Output of a DFT surrogate for possibly hypothetical materials (not first-principles results)

compound & symmetry & functional & interband contribution to ε2 at 1 eV \\
\hline
PtNi₂B₂ & Pccm, orthorhombic & ML-r2SCAN & 25.2 \\